Machine-learning estimates for possibly hypothetical materials:

- monoclinic Ba2CaF14Fe2Mg (space group C2/c, monoclinic): ML-HSE06 ε_inf 2.31
- C15H16N5O3 (space group P-1): ML-r2SCAN ε_inf 3.00
- tetragonal As2K2Mg4Si (space group I4/mmm, tetragonal): ML-r2SCAN ε_inf 7.50
- tetragonal AlBeN4PZn (space group I-4, tetragonal): ML-r2SCAN r2SCAN-calculated ε_inf 4.63
- monoclinic C9H9BrO (space group P21/c, monoclinic): ML-r2SCAN r2SCAN-calculated ε_inf 2.99
- rhombohedral AlBiKNbO6 (space group R3, rhombohedral): ML-HSE06, on the structure from r2SCAN+U ε_inf 4.38
- triclinic Cu3PSSe3 (space group P-1, triclinic): ML-HSE06 ε_inf 8.6
- rhombohedral CClCs3O3 (space group R-3c, rhombohedral): ML-r2SCAN r2SCAN-calculated ε_inf 2.48